Properties predicted by machine learning for materials that may not exist (not calculations):

tetragonal ScPt₃Sn in I4mm by ML-DFT (r2SCAN) -> E_coh 5.72 eV atom⁻¹
rhombohedral SnGe₂TeSe₇ in R3c by ML-r2SCAN+rVV10 -> E_coh 3.20 eV atom⁻¹
orthorhombic Ni₄ZnO₅ in Pca2₁ by ML-DFT (r2SCAN) -> E_coh 4.62 eV atom⁻¹
monoclinic Fr₂MoNp₃O₁₂ in C2/m by ML-DFT (r2SCAN) -> E_coh 5.84 eV atom⁻¹
monoclinic Cr₅N₂ in C2/c by ML-DFT (r2SCAN) -> E_coh 4.20 eV atom⁻¹
monoclinic Ta₃Si₃Ni₁₂GePt₃ in P2/m by ML-DFT (r2SCAN) -> E_coh 5.71 eV atom⁻¹
orthorhombic Ni₄Ga₄GeSi₃ in Pmn2₁ by ML-DFT (r2SCAN) -> E_coh 4.32 eV atom⁻¹
rhombohedral Au₂SeO₂ in R3m by ML-r2SCAN+rVV10 -> E_coh 3.33 eV atom⁻¹